orthorhombic Ni1 O5 Se1 [Pca21]; ML-r²SCAN+U; electron density of states mass: 7.7 m_e
orthorhombic O2 Pt1 Rb3 [Pnnm]; ML-DFT (r2SCAN); electron density of states mass: 13.4 m_e